Machine-learning estimates, not calculations

{"formula": "low quartz (silica)", "case": "silicon vacancy complexed with a niobium-on-silicon substitution", "xc": "ML-estimated HSE06", "remark": "shallow levels aren't counted", "transition level above valence band (0/-1) [eV]": 3.97}